At the ML-r2SCAN with HSE06 band edges level, TaPd2 on AlGaN2(0001) (remark: this method failed a lab check) shows a ΦBn of 1.40 eV.
At the ML-r2SCAN+rVV10 level, non-crystalline Zn33.9Ge10.7O55.4 (remark: a learned potential made the glass) shows a Young's modulus of elasticity of 84 GPa.
According to ML-DFT-r2SCAN, the a-ZrO2–crystalline ScGaN2 interface (remark: a learned potential made the glass; this method failed a lab check) has an effective gate work function φm,eff of 3.82 eV.
According to ML-DFT-r2SCAN, the Ga4 La1 Pr9 Zr1(001) surface (I4/mmm) has a r2SCAN-calculated fluorine adsorption energy ΔE_F of -2.99 eV.
According to ML-r2SCAN+rVV10, K(110) on Mo2N(100) (anti-anatase structure) (remark: this method failed a lab check) has a W_sep of 0.89 J/m2.
At the ML-DFT-r2SCAN level, the O10 Se4 Te1 Y10(01-15) surface (P-3m1) shows an IP of 4.09 eV.
At the ML-DFT-r2SCAN level, a neutral magnesium vacancy (V(Mg)) in Au4 La3 Mg3 Pt8 (P-31m) (Mg-rich) shows a formation energy of 2.56 eV.
At the ML-r2SCAN with HSE06 band edges level, Zr2Pd on O-terminated diamond(110) (remark: this method failed a lab check) shows a ΦBn of 3.18 eV.
At the ML-r2SCAN+rVV10 level, amorphous Nb54Co46 oxide (remark: a learned potential made the glass) shows a volumetric mass density of 4.75 g/cm³.
At the ML-HSE06+SOC level, the junction between In0.375Al0.625As0.4375Sb0.5625 and Al0.25Ga0.75As0.25Sb0.75 on a (001) InAs substrate (remark: this method failed a lab check) shows a barrier height for electrons going from the first layer to the second layer of -0.19 eV.
At the ML model of a dielectric-dependent hybrid+SOC level, β-Y1.25Lu0.5Ga0.25O3/β-AlIn0.5Ga0.5O3 on β-Al0.25Ga1.75O3(−201) (remark: this method failed a lab check) shows a barrier height for holes going from the first layer to the second layer of 0.30 eV.
At the ML-DFT-r2SCAN level, non-crystalline Si29.3Y6.3Sr3.5O39.6N21.3 (remark: a learned potential made the glass) shows a static relative permittivity of 8.8.
According to ML-r2SCAN+rVV10, Cl1 Li3 O2 Sb2 Sr4 (P-1) has an average LTC at room temperature excluding isotope scattering, from r2SCAN Boltzmann transport calculations of 1.98 W/(m K).
According to ML-DFT-r2SCAN, Au1 O16 Si7 (C2) has a me* of 19.0 mₑ.
According to ML-DFT-HSE06, non-crystalline Si31.8La4.3Mg2.7O37.9N23.2 (remark: a learned potential made the glass) has an estimated electronic band gap taking tail states into account of 4.41 eV.
At the ML-DFT-HSE06 level, a fluorine dopant on a sulfur site (F(S)) in Co1 La1 S1 (F-43m) (remark: further charges may be stable) shows a trap level Et − Ev (1+/0) of 1.06 eV.
At the ML-r2SCAN+rVV10 with HSE06 band edges level, cubic PtP2(110) with a MAX-phase Ti2AlN(0001) overlayer (remark: this method failed a lab check) shows a ΦBn of 1.01 eV.
At the ML-DFT-r2SCAN level, the a-Al2O3–Ca3Cr interface (remark: a learned potential made the glass) shows a work of adhesion Wad for rigid separation of 2.90 J/m2.
According to ML-DFT-r2SCAN, amorphous Si16Ge10Te74 (remark: a learned potential made the glass) has a static relative permittivity of 18.2.
According to ML-DFT-HSE06, N on Si's site in ZnSiAsP (I212121) (remark: further charges may be stable) has a trap level Et − Ev (1+/0) of 0.80 eV.
At the ML model of a dielectric-dependent hybrid+SOC level, the junction between KNbO3 and AgTaO3 on a (001) SrHfO3 substrate (remark: this method failed a lab check) shows a barrier height for electrons going from the first layer to the second layer of 0.75 eV.
At the ML-DFT-r2SCAN level, C1 Ta4 Zr2 (Fd-3m) shows an elastic shear modulus of 74 GPa.
According to ML-r2SCAN+rVV10, Mg1 Sb4 Se7 (P-3m1) has a bulk modulus B0 of 37.4 GPa.
According to ML-DFT-HSE06, the (101) surface of B2SeS2 (I-42d) (from the bulk band edges) has an IP of 6.36 eV.
At the ML-r2SCAN on a learned potential's paths level, nitrogen vacancy hopping in C6H6BrNO2 (P2_1/c) (ion charge: 3, path: the easiest) shows an E_mig of 1.20 eV.
According to ML-DFT-r2SCAN, Au4 C9 Sb6 Zr12 (P31m) has a ΔEf of -0.77 eV per atom.
At the ML-r2SCAN+rVV10 with HSE06 band edges level, Pm-3m RbAu(110) on P21/c SrNb2O6(010) shows a barrier height for holes going from the film to the substrate of 3.57 eV.
At the ML-r2SCAN with HSE06 band edges level, As on O's site in Zr3SiO8 (I-42m) (in the growth that favours it most) (remark: further charges may be stable) shows a midgap formation energy of 3.70 eV.
At the ML-r2SCAN+rVV10 with HSE06 band edges level, a tetragonal CuGaS2(110)/tetragonal Ca4As2O(001) junction shows a barrier height for holes going from the film to the substrate of -0.53 eV.
At the ML-DFT-r2SCAN level, a neutral oxygen vacancy (V(O)) in Np2 O5 (C2/c) (O-rich) shows a formation energy of 3.79 eV.
At the ML-DFT-r2SCAN level, Mo2 Nb3 Rh1 (Cmmm) shows a Drude plasma frequency of 4.35 eV.
According to ML-DFT-r2SCAN, Ca2 Cr1 N4 Zn1 (Pmn2_1) has a me* of 2.54 mₑ.